Learned estimates of DFT results for possibly hypothetical materials.

the a-SiO2/a-HfO2 heterostructure with a ternary oxide interlayer of 75 cation% Pm and 25 cation% Eu was studied in ML-DFT (r2SCAN) (remark: a learned potential made the glass; this method failed a lab check; the HfO2 is largely crystalline), where its gate threshold voltage shift equals -0.52 V.

Within ML-DFT (r2SCAN), amorphous SiO2/HfO2 with an oxide layer of Zr, at 10.9×10¹⁴ cations/cm² (remark: a learned potential made the glass; this method failed a lab check; the HfO2 is largely crystalline) is found to have a gate threshold voltage shift of -0.09 V.

Within ML-DFT (r2SCAN), the a-SiO2/a-HfO2 heterostructure with a ternary oxide interlayer of 50 cation% Na and 50 cation% Sc (remark: a learned potential made the glass; this method failed a lab check; the HfO2 is largely crystalline) is found to have a gate threshold voltage shift of -0.97 V.

the a-SiO2/a-HfO2 heterostructure with a ternary oxide interlayer of 50 cation% Ce and 50 cation% Ti was studied in ML-DFT (r2SCAN) (remark: a learned potential made the glass; this method failed a lab check; the HfO2 is largely crystalline), where its gate threshold voltage shift equals -0.39 V.

Within ML-DFT (r2SCAN), amorphous SiO2/HfO2 with an oxide layer of 75% Ge and 25% Y (remark: a learned potential made the glass; this method failed a lab check; the HfO2 is largely crystalline) is found to have a gate threshold voltage shift of -0.12 V.

Within ML-DFT (r2SCAN), an amorphous SiO2–HfO2 dielectric stack whose Sn–Ca–O interlayer contains 10.9×10¹⁴ cations per square centimetre (50% Sn and 50% Ca) (remark: a learned potential made the glass; this method failed a lab check; the HfO2 is largely crystalline) is found to have a gate threshold voltage shift of -0.46 V.

SrO_x-inserted amorphous SiO2/HfO2 was studied in ML-DFT (r2SCAN) (remark: a learned potential made the glass; this method failed a lab check; the HfO2 is largely crystalline), where its gate threshold voltage shift equals -1.15 V.

Within ML-DFT (r2SCAN), the a-SiO2/a-HfO2 heterostructure with a ternary oxide interlayer of 75 cation% Th and 25 cation% Sc (remark: a learned potential made the glass; this method failed a lab check; the HfO2 is largely crystalline) is found to have a gate threshold voltage shift of -0.34 V.

Within ML-DFT (r2SCAN), the a-SiO2/a-HfO2 heterostructure with a ternary oxide interlayer of 75 cation% Ta and 25 cation% Tm (remark: a learned potential made the glass; this method failed a lab check; the HfO2 is largely crystalline) is found to have a gate threshold voltage shift of -0.09 V.

amorphous SiO2/HfO2 with an oxide layer of 75% P and 25% Lu was studied in ML-DFT (r2SCAN) (remark: a learned potential made the glass; this method failed a lab check; the HfO2 is largely crystalline), where its gate threshold voltage shift equals -0.38 V.

the a-SiO2/a-HfO2 heterostructure with a ternary oxide interlayer of 75 cation% Tm and 25 cation% Sr was studied in ML-DFT (r2SCAN) (remark: a learned potential made the glass; this method failed a lab check; the HfO2 is largely crystalline), where its gate threshold voltage shift equals -0.51 V.

Within ML-DFT (r2SCAN), amorphous SiO2/HfO2 with an oxide layer of 75% Ta and 25% Lu (remark: a learned potential made the glass; this method failed a lab check; the HfO2 is largely crystalline) is found to have a gate threshold voltage shift of -0.08 V.

Within ML-DFT (r2SCAN), amorphous SiO2/HfO2 with an oxide layer of 50% Gd and 50% Tm (remark: a learned potential made the glass; this method failed a lab check; the HfO2 is largely crystalline) is found to have a gate threshold voltage shift of -0.35 V.

amorphous SiO2/HfO2 with an oxide layer of 75% Cs and 25% Ho was studied in ML-DFT (r2SCAN) (remark: a learned potential made the glass; this method failed a lab check; the HfO2 is largely crystalline), where its gate threshold voltage shift equals -1.75 V.

the a-SiO2/a-HfO2 heterostructure with a ternary oxide interlayer of 75 cation% Sm and 25 cation% La was studied in ML-DFT (r2SCAN) (remark: a learned potential made the glass; this method failed a lab check; the HfO2 is largely crystalline), where its gate threshold voltage shift equals -0.54 V.

Within ML-DFT (r2SCAN), the a-SiO2/a-HfO2 heterostructure with a ternary oxide interlayer of 50 cation% Nb and 50 cation% Hg (remark: a learned potential made the glass; this method failed a lab check; the HfO2 is largely crystalline) is found to have a gate threshold voltage shift of -0.59 V.

amorphous SiO2/HfO2 with an oxide layer of 50% La and 50% Mo was studied in ML-DFT (r2SCAN) (remark: a learned potential made the glass; this method failed a lab check; the HfO2 is largely crystalline), where its gate threshold voltage shift equals -0.44 V.

Within ML-DFT (r2SCAN), the a-SiO2/a-HfO2 heterostructure with a ternary oxide interlayer of 50 cation% V and 50 cation% Zr (remark: a learned potential made the glass; this method failed a lab check; the HfO2 is largely crystalline) is found to have a gate threshold voltage shift of -0.16 V.

Within ML-DFT (r2SCAN), the a-SiO2/a-HfO2 heterostructure with a ternary oxide interlayer of 75 cation% Gd and 25 cation% Mo (remark: a learned potential made the glass; this method failed a lab check; the HfO2 is largely crystalline) is found to have a gate threshold voltage shift of -0.34 V.

Within ML-DFT (r2SCAN), the a-SiO2/a-HfO2 heterostructure with a ternary oxide interlayer of 50 cation% Ba and 50 cation% Ge (remark: a learned potential made the glass; this method failed a lab check; the HfO2 is largely crystalline) is found to have a gate threshold voltage shift of -0.80 V.

the a-SiO2/a-HfO2 heterostructure with a ternary oxide interlayer of 75 cation% Pa and 25 cation% Ga was studied in ML-DFT (r2SCAN) (remark: a learned potential made the glass; this method failed a lab check; the HfO2 is largely crystalline), where its gate threshold voltage shift equals -0.13 V.

amorphous SiO2/HfO2 with an oxide layer of 75% Li and 25% Sc was studied in ML-DFT (r2SCAN) (remark: a learned potential made the glass; this method failed a lab check; the HfO2 is largely crystalline), where its gate threshold voltage shift equals -0.72 V.

Within ML-DFT (r2SCAN), the a-SiO2/a-HfO2 heterostructure with a ternary oxide interlayer of 75 cation% Tb and 25 cation% P (remark: a learned potential made the glass; this method failed a lab check; the HfO2 is largely crystalline) is found to have a gate threshold voltage shift of -0.36 V.

Within ML-DFT (r2SCAN), amorphous SiO2/HfO2 with an oxide layer of 75% Lu and 25% V (remark: a learned potential made the glass; this method failed a lab check; the HfO2 is largely crystalline) is found to have a gate threshold voltage shift of -0.17 V.

the a-SiO2/a-HfO2 heterostructure with a ternary oxide interlayer of 75 cation% Cs and 25 cation% W was studied in ML-DFT (r2SCAN) (remark: a learned potential made the glass; this method failed a lab check; the HfO2 is largely crystalline), where its gate threshold voltage shift equals -1.72 V.

amorphous SiO2/HfO2 with an oxide layer of 50% Li and 50% Rb was studied in ML-DFT (r2SCAN) (remark: a learned potential made the glass; this method failed a lab check; the HfO2 is largely crystalline), where its gate threshold voltage shift equals -1.61 V.

amorphous SiO2/HfO2 with an oxide layer of 75% Zr and 25% Sr was studied in ML-DFT (r2SCAN) (remark: a learned potential made the glass; this method failed a lab check; the HfO2 is largely crystalline), where its gate threshold voltage shift equals -0.42 V.

Within ML-DFT (r2SCAN), PO_x-inserted amorphous SiO2/HfO2 (remark: a learned potential made the glass; this method failed a lab check; the HfO2 is largely crystalline) is found to have a gate threshold voltage shift of -0.48 V.

Within ML-DFT (r2SCAN), the a-SiO2/a-HfO2 heterostructure with a ternary oxide interlayer of 50 cation% Ce and 50 cation% U (remark: a learned potential made the glass; this method failed a lab check; the HfO2 is largely crystalline) is found to have a gate threshold voltage shift of -0.39 V.

the a-SiO2/a-HfO2 heterostructure with a ternary oxide interlayer of 75 cation% Ga and 25 cation% Be was studied in ML-DFT (r2SCAN) (remark: a learned potential made the glass; this method failed a lab check; the HfO2 is largely crystalline), where its gate threshold voltage shift equals 0.13 V.

Within ML-DFT (r2SCAN), the a-SiO2/a-HfO2 heterostructure with a ternary oxide interlayer of 50 cation% C and 50 cation% La (remark: a learned potential made the glass; this method failed a lab check; the HfO2 is largely crystalline) is found to have a gate threshold voltage shift of -0.61 V.

Within ML-DFT (r2SCAN), an amorphous SiO2–HfO2 dielectric stack whose Ba–Pm–O interlayer contains 10.9×10¹⁴ cations per square centimetre (50% Ba and 50% Pm) (remark: a learned potential made the glass; this method failed a lab check; the HfO2 is largely crystalline) is found to have a gate threshold voltage shift of -1.02 V.